Surrogate-model predictions

Crystal, Space group, Case, Theory, Migration barrier [eV]
monoclinic HfO2, -, "N diffusing interstitially, 3+ charge state", surrogate DFT (r2SCAN), 1.93
AlN, -, "vacancy-assisted diffusion of substitutional Re on Al sites, 3- charge state", ML-estimated DFT (r2SCAN), 2.99
ZrO2, P42/nmc, "Pt migration by the interstitial mechanism, tetragonal, charge 0", ML-estimated DFT (r2SCAN), 1.52
orthorhombic Si2N2O, -, "W diffusing interstitially, 1+ charge state", ML-predicted DFT (r2SCAN), 0.84